Predictions of a model fitted to DFT for materials that may not exist

SrBa5Te6 (C2/m) by ML-r2SCAN and r2SCAN+rVV10 → electronic part of the relative permittivity (εel) 5.39
Cs6Ca2In3Ag3Ge10Br42 (Fm-3m) by ML-HSE06 → electronic part of the relative permittivity (εel) 4.60
Ba6La2Rh4O15 (Cc) by ML-r2SCAN → electronic part of the relative permittivity (εel) 5.60
K3TeCl (Pnma) by ML-r2SCAN and r2SCAN+rVV10 → electronic part of the relative permittivity (εel) 3.05